## Ca3Ni4Zn2 in C2/m, monoclinic
ML-DFT (r2SCAN) results
Young's modulus E: 78 GPa

## Er4P2SeTe in P2/m
ML-DFT (r2SCAN) results
Young's modulus E: 135 GPa